Machine-learning estimates, not calculations

Compound, Symmetry, Case, Method, Remark, (+2/+1) level relative to the valence band maximum [eV]
bixbyite In2O3, Ia-3, Ca on In's site next to Mo on In's site, ML-HSE, shallow levels aren't counted, 2.02